Approximate values from a learned model (not calculations):

ML-r2SCAN+rVV10 with HSE06 band edges run on Ag2NaAsS4 (space group I-4), Ag vacancy (remark: further charges may be stable) finished: transition level above valence band (0/-1) = 0.2 eV
ML-r2SCAN with HSE06 band edges run on ZnC2O4 (space group P21/c), N on O's site (remark: further charges may be stable) finished: transition level above valence band (0/-1) = 2.0 eV
ML-r2SCAN with HSE06 band edges run on As2O5 (space group P41212), N on O's site (remark: further charges may be stable) finished: transition level above valence band (0/-1) = 2.4 eV
ML-r2SCAN+rVV10 with HSE06 band edges run on ordered KLi₂As₀.₅P₀.₅ (space group Pmm2, no. 25), Dy_K (remark: further charges may be stable; 4f levels left out) finished: transition level above valence band (0/-1) = 1.8 eV
ML-r2SCAN+rVV10 with HSE06 band edges run on Bi₆TeO₁₂ (space group R3̄, no. 148), N_O (remark: further charges may be stable) finished: transition level above valence band (0/-1) = 1.2 eV
ML-HSE06 run on Ga2SbSe4 (space group P4/nnc), interstitial H (remark: further charges may be stable) finished: transition level above valence band (0/-1) = 1.5 eV
ML-DD-RSH-CAM run on SnTe2 (space group P21/c), Sn on Te's site (remark: further charges may be stable) finished: transition level above valence band (0/-1) = 0.9 eV
ML-HSE06 run on ordered GeSe₀.₅S₀.₅ (space group Pmc2₁, no. 26), Sb_Ge (remark: further charges may be stable) finished: transition level above valence band (0/-1) = 1.2 eV
ML-HSE06 run on FeSi₄As₄ (space group P1, no. 1), Ge_As (remark: further charges may be stable) finished: transition level above valence band (0/-1) = 0.8 eV
ML-HSE06 run on alpha-AlAsO₄, N_O (remark: further charges may be stable) finished: transition level above valence band (0/-1) = 3.7 eV
ML-HSE06 run on SmInTe₃ (space group Cmc2₁, no. 36), F_Te (remark: further charges may be stable; 4f levels left out) finished: transition level above valence band (0/-1) = 0.7 eV
ML-HSE06 run on MgSnAs2 (space group I-42d), As vacancy (remark: further charges may be stable) finished: transition level above valence band (0/-1) = 0.8 eV
ML-DD-RSH-CAM run on Ba₃InSe₄Br (space group I4/mcm, no. 140), N_Se (remark: further charges may be stable) finished: transition level above valence band (0/-1) = 1.9 eV
ML-r2SCAN with HSE06 band edges run on Rb2PbUTe4 (space group P2/m), Rb vacancy (remark: further charges may be stable) finished: transition level above valence band (0/-1) = 0.2 eV
ML-r2SCAN with HSE06 band edges run on NaCuHfSe₂S (space group Cmcm, no. 63), V_Se (remark: further charges may be stable) finished: transition level above valence band (0/-1) = 1.4 eV
ML-HSE06 run on SrHf(PO4)2 (space group P-1), Li on Sr's site (remark: further charges may be stable) finished: transition level above valence band (0/-1) = 0.9 eV
ML-r2SCAN with HSE06 band edges run on BaGa₂Hf₂O₈ (space group P2₁/c, no. 14), Al_Hf (remark: further charges may be stable) finished: transition level above valence band (0/-1) = 1.6 eV
ML-HSE06 run on CaAgScS3 (space group P21/m), Li on Ca's site (remark: further charges may be stable) finished: transition level above valence band (0/-1) = 0.0 eV
ML-HSE06 run on GaAl4P5 (space group Imm2), Mg on Ga's site (remark: further charges may be stable) finished: transition level above valence band (0/-1) = 0.1 eV
ML-DD-RSH-CAM run on Ag₃SbTe₄ (space group Pmn2₁, no. 31), Sb_Te (remark: further charges may be stable) finished: transition level above valence band (0/-1) = 0.2 eV
ML-r2SCAN with HSE06 band edges run on ordered Al₀.₆In₀.₄As₀.₅P₀.₅ (space group R3m, no. 160), N_As (remark: further charges may be stable) finished: transition level above valence band (0/-1) = 1.5 eV
ML-HSE06 run on Cs₂AlVAg₂Te₆ (space group P4₂nm, no. 102), Vac_V (remark: further charges may be stable) finished: transition level above valence band (0/-1) = 0.6 eV
ML-HSE06 run on LaB₃O₆ (space group C2/c, no. 15), Fe_La (remark: further charges may be stable) finished: transition level above valence band (0/-1) = 2.4 eV
ML-HSE06 run on BSbO4 (space group P21/c), Sn on Sb's site (remark: further charges may be stable) finished: transition level above valence band (0/-1) = 0.7 eV